# ML estimates for known or invented materials (not calculations)

formula  space group  system  functional  remark  (0/+1) charge transition level above the VBM [eV]
Cs3CO3Cl  R-3c  N(O) defect  ML-hybrid DFT (HSE06)  further charges may be stable  0.62